Crystal  Space group  System  Theory  Remark  Result
glassy Hf$_{22.5}$Zr$_{15}$O$_{37.5}$N$_{25}$  -  -  ML-r2SCAN+rVV10  a learned potential made the glass  formation energy per atom (E$_{form}$) -2.86 eV/atom
single-layer Sb$_{2}$Te$_{3}$/Mg (0001) interface  -  -  ML-r2SCAN+rVV10 with HSE06 band edges  this method failed a lab check  n-type SBH -0.42 eV
Nb3Be on amorphous SiO2  -  -  ML-r²SCAN  a learned potential made the glass; this method failed a lab check  effective work function 3.99 eV
Tb (0001) (P6$_{3}$/mmc) deposited on MgCN$_{2}$ (01$\bar{1}$2) (R$\bar{3}$m)  -  -  ML-r2SCAN+rVV10 with HSE06 band edges  this method failed a lab check; 4f levels left out  n-type SBH 1.31 eV
Hf2Nb15Sb3Te7  Pnnm  -  ML-r2SCAN+rVV10  -  estimated band gap 0.00 eV
amorphous Sb87Sc8Y5 oxide  -  -  ML-r²SCAN  a learned potential made the glass  formation energy per atom (ΔE$_{f}$) -1.96 eV/atom
Mo$_{4}$AlN$_{5}$  #63  -  ML-r²SCAN  -  ΔH$_{f}$ -0.64 eV/atom
H$_{3}$O$_{5}$NaS  #33  O self-interstitial (O$_{\mathrm{i}}$), in the growth regime where the defect forms most readily  ML-r2SCAN with HSE06 band edges  further charges may be stable  formation energy with the Fermi level at midgap 1.91 eV